ML-DFT-HSE06 gives KAlH₅As₃O₁₂ (I4mm) a predicted Eg of 5.54 eV. ML-HSE06 + spin-orbit coupling predicts that the Al₀.₉₃₇₅In₀.₀₆₂₅P/Ga₀.₇₅In₀.₂₅P interface grown on GaAs(001) (remark: this method failed a lab check) has a CBO (second layer − the first layer) of 0.48 eV. an ML model of the study of adsorption in HSE06 (starting from r2SCAN's structures) predicts that a Eu₂Hf₇N₁₁(31-1) slab (C2/m) has an E_ads of CO (HSE06) of -1.42 eV. ML-DFT-r2SCAN predicts that SrZrPd (I-42m) has an enthalpy of formation of -0.35 eV/atom. ML-DFT-r2SCAN gives CsSbP₂O₇ (R3m) a shear elastic modulus of 20.4 GPa. ML-DFT-r2SCAN predicts that ordered In₀.₁₂₅Al₀.₈₇₅N (Cm) has a high-frequency relative permittivity of 4.46. ML-DFT-r2SCAN predicts that NaLiWO₄ (P31c) has a hole mass of 7.1 mₑ. ML-DFT-HSE06 gives Ba₅Sr₁₀ScTi₄O₅ (P-6m2) a predicted Eg of 0.00 eV.